Surrogate-model predictions

ZrPtGe(101) [Pnma] on ZrIr₃(100) [Pm3̄m] | ML-r2SCAN+rVV10 | work of separation 4.95 J/m²
V₂AlC(0001) [P6₃/mmc] on Sr₃SiO(100) [Pnma] | ML-r2SCAN+rVV10 (remark: this method failed a lab check: work of separation) | work of separation 1.41 J/m²